Rough figures, taken from calculations and perturbed at random.

In approximate DFT-HSE06, the binding energy (positive if they attract) (between neutral defects) associated with the Sc_{Hf}-N_{O} associate in ordered Hf0.5Zr0.5O2 (No. 7, modeled as an ordered alloy) is about 1.58 eV.
Approximate DFT-HSE06 | the Zn_{Sn}-F_{O} associate in cassiterite (SnO2) | transition level above valence band (0/-1) | about 0.97 eV
In approximate DFT-HSE06, the transition level below conduction band (+1/0) associated with the point defect P_{C} in diamond (C) is about 0.6 eV.
At the approximate HSE06+SOC level, the electron barrier from the first layer into the second for GaSb/In0.1875Al0.8125As0.125Sb0.875 on GaSb(001) is 0.3 eV.
What does approximate DFT-HSE06 give for the transition level above valence band (+1/-2) of the V_{In}-Hf_{In} associate in bixbyite In2O3 (remark: the host may rearrange around Hf_In–v_In(+1))? 2.1 eV.
